At the ML-DFT-HSE06 level, NaPbMnO4 (Imma) shows an estimated band gap of 1.94 eV.